Estimates for ideal, clean interfaces

I4/mcm Ta2B(001) on P4/nmm LaSF(101) was studied in surrogate r²SCAN+rVV10 (remark: this method failed a lab check: work of separation), where its work of separation equals 1.96 J/m².
P6$_{3}$/mmc AuSn(10-11)/Pbam Ru$_{5}$Si$_{3}$(010) was studied in surrogate r²SCAN+rVV10, where its work of separation equals 2.57 J/m².
Pnma hafnium monosilicide (001)/P6/mmm LaGa$_{2}$(0001) was studied in surrogate r²SCAN+rVV10, where its work of separation equals 2.23 J/m².
Within surrogate r²SCAN+rVV10, Cmcm yttrium monosilicide (001)/P6$_{3}$/mcm Hf$_{5}$Al$_{3}$N(10-10) is found to have a work of separation of 2.17 J/m².
P6422 TaSi2(10-11) on C2/c NdNbO4(010) was studied in surrogate r²SCAN+rVV10 (remark: this method failed a lab check: work of separation), where its work of separation equals 1.14 J/m².
Within surrogate r²SCAN+rVV10, P6$_{3}$/mmc hafnium(0001)/R-3 zinc hexafluorostannate (01-12) (remark: this method failed a lab check: work of separation) is found to have a work of separation of 4.02 J/m².
Within surrogate r²SCAN+rVV10, P4/mmm MnIr(110)/Fm-3m palladium(110) is found to have a work of separation of 4.5 J/m².
R-3m strontium orthovanadate (01-12)/R-3 zinc hexafluorostannate (01-12) was studied in surrogate r²SCAN+rVV10, where its work of separation equals 0.85 J/m².
gold(001) on a Sn-terminated orthorhombic perovskite-type strontium stannate (010) substrate was studied in surrogate r²SCAN+rVV10 (remark: this method failed a lab check: a work of adhesion's change between two substrates), where its work of separation equals 1.16 J/m².
Within surrogate r²SCAN+rVV10, beryllium(0001) on a fluorite-type strontium fluoride (111) substrate (remark: this method failed a lab check: a work of adhesion's change between two substrates) is found to have a work of separation of 0.46 J/m².
Within surrogate r²SCAN+rVV10, Fm-3m silver(110)/P2/c zinc tungstate (010) (remark: this method failed a lab check: work of separation) is found to have a work of separation of 0.68 J/m².
Within surrogate r²SCAN+rVV10, F-43m aluminum arsenide (110)/Fm-3m rubidium oxide (111) is found to have a work of separation of 0.38 J/m².
lithium(110) on a C40-type tantalum disilicide (11−21) substrate was studied in surrogate r²SCAN+rVV10 (remark: this method has passed no lab check, and failed one on pairs that react), where its work of separation equals 2.18 J/m².
Within surrogate r²SCAN+rVV10, Im-3m vanadium(100)/Cmcm chromium monoboride (111) is found to have a work of separation of 4.75 J/m².
Within surrogate r²SCAN+rVV10, R-3m TlErS2(0001) on I4/mmm Bi2O2Te(112) is found to have a work of separation of 0.32 J/m².
Within surrogate r²SCAN+rVV10, P4$_{2}$/mnm iron trigallide (101)/P4$_{2}$/nmc zirconia(100) is found to have a work of separation of 1.18 J/m².